Predictions of a model fitted to DFT for known or invented materials (not calculations).

ML-r2SCAN with HSE06 band edges gives V_Al in ordered In0.5Al0.5N (I-42d, tetragonal) (remark: further charges may be stable) a (+/0) level relative to the valence band maximum of 2.00 eV. ML-DFT (r2SCAN) gives Hf4Sc15Ti10Te12N21 (P-3m1, trigonal) a shear modulus μ of 73 GPa. ML-r2SCAN+rVV10 gives cubic Rb2PbCl6(111) on rhombohedral Bi2Te3(0001) (remark: this method failed a lab check) an interfacial work of separation of 0.25 J/m2. ML-hybrid DFT (HSE06) predicts that Ba2MgGe2O7 (P-421m) has a high-frequency relative permittivity of 2.88. ML-hybrid DFT (HSE06) predicts that a CaMg7Ag2Sb4As2(011) slab (P-1, triclinic) (from the bulk band edges) has a VBM depth below vacuum of 4.06 eV. an ML model of a dielectric-dependent hybrid+SOC predicts that the YScO3/CaHfO3 heterojunction, pseudomorphic on Ba0.5Pb0.5HfO3(001) (remark: this method failed a lab check) has a conduction band lineup (second layer measured from the first layer) of -0.21 eV. ML-r2SCAN+rVV10 with HSE06 band edges predicts that the cubic NaBr(100)/tetragonal MnO2(101) interface has a valence band lineup (film measured from the substrate) of 0.12 eV. ML-DFT (r2SCAN) gives NdZnAsO (C2/m, monoclinic) a static relative permittivity of 21.4. ML-r2SCAN+rVV10 gives BaAg2SnSe2S2 (P-421m) a hole effective mass of 0.55 m₀. ML-DFT (r2SCAN) predicts that K2HgGeTe4 (I-42m, tetragonal) has an electronic part of the relative permittivity at the r²SCAN level of 7.97. ML-r2SCAN with HSE06 band edges gives Mg_S in magnesium sulfide (MgS) (F-43m, cubic) (in the growth that favours it most) (remark: further charges may be stable) a formation energy for E_F in the middle of the band gap of 2.24 eV. ML-r2SCAN+rVV10 with HSE06 band edges predicts that cubic TiN(100)/hexagonal CuI(10-10) (remark: this method failed a lab check) has a Schottky barrier Φ_n of 0.96 eV. ML-r2SCAN+rVV10 gives the Li2SiO3(100)–In(101) interface (remark: this method failed a lab check) an interfacial work of separation of 0.35 J/m2. ML-hybrid DFT (HSE06) gives Lu2Zn2O5 (P-3m1) a predicted energy band gap of 3.54 eV. ML-DFT (r2SCAN) gives amorphous Si92Y8 oxynitride with 17% N (remark: a learned potential made the glass) a predicted energy gap including band tails of 3.83 eV. ML-r2SCAN+rVV10 gives the Nb(110)/single-layer PbI2 junction a W_ad (unrelaxed) of 2.29 J/m2.